crystal  theory  remark  Schottky barrier Φ_n [eV]
film of ScRh on α-Ga2O3(0001)  ML-r²SCAN with HSE06 band edges  this method failed a lab check  0.1
film of zirconium monoarsenide on silicon(001)  ML-r²SCAN with HSE06 band edges  this method failed a lab check  0.3